Predictions of a model fitted to DFT for known or invented materials (not first-principles results)

Compound & Space group & Functional & Vibrational free energy (600 K) [meV/atom] \\
\hline
Ca(PH4)2 & P42/m & ML-DFT-r2SCAN & 94 \\
CdCaI2F2 & No. 2 & ML-r²SCAN+rVV10 & -189 \\